Machine-learning estimates, not calculations

Task: estimate the surrogate r2SCAN result for the -1 state of substitutional La on the Mg sublattice diffusing with a Mg vacancy in MgO in Fm-3m (rock-salt).
Answer: kinetic barrier to long-range diffusion 3.07 eV

Q: What does ML-predicted HSE06 give for the Se_N-Ga_i pair in wurtzite GaN?
A: The pair binding energy (Se_N(+1) + Ga_i(+1) + e⁻ → Se_N–Ga_i(+1)) is -0.18 eV.

Q: What does ML-HSE06 give for a nearest-neighbor pair of a Ca atom occupying a Be site and substitutional B on the Be sublattice in wurtzite BeO (remark: shallow levels aren't counted)?
A: The transition level above valence band (+2/+1) is 0.05 eV.

Task: estimate the estimated HSE06 result for the nearest-neighbour pair of interstitial Li and Ti at a site normally held by Ga in ZB GaAs.
Answer: fixed-charge binding energy for Ti_Ga(+1) + Li_i(+1) → Ti_Ga–Li_i(+2) -0.29 eV

Task: estimate the ML-predicted HSE06 result for As on Ti's site next to interstitial Fe in antiferrodistortive SrTiO3.
Answer: binding energy when E_F lies at mid-gap 0.08 eV

Task: estimate the ML-predicted HSE06 result for the Al_Si-N_i pair in diamond cubic Si.
Answer: energy lowering upon pairing, Al_Si(-1) + N_i(+1) → Al_Si–N_i(0) 1.15 eV

Task: estimate the ML-predicted HSE06 result for Re on In's site next to Sb on In's site in crystalline InGaZnO4, with Ga and Zn ordered in rows.
Answer: binding energy in the neutral charge state 0.14 eV

Q: What does estimated r2SCAN give for the +3 state of La interstitial in CdTe (zinc-blende)?
A: The migration enthalpy is 1.12 eV.

Q: What does estimated HSE06 give for a Cd_Hf substitution next to W substituting for Hf in monoclinic HfO2 in P21/c?
A: The energy gain upon Cd_Hf(-2) + W_Hf(-1) → Cd_Hf–W_Hf(-3) is -0.31 eV.

Q: What does surrogate HSE give for a pair made of a vanadium interstitial and Y on the Zn site in cubic ZnS?
A: The binding energy Eb (EF = Ev + Eg/2, positive = bound) is -0.14 eV.

Q: What does estimated r2SCAN give for the Br_O-V_O pair, q = -1 in GeO2 in P3121 (α-quartz)?
A: The migration energy is 3.6 eV.

Task: estimate the ML-predicted HSE06 result for one Li atom in an interstitial position immediately neighbouring Sr at a site normally held by Si in 4H-SiC (remark: shallow levels aren't counted).
Answer: distance of the +1/0 level below the conduction band 2.35 eV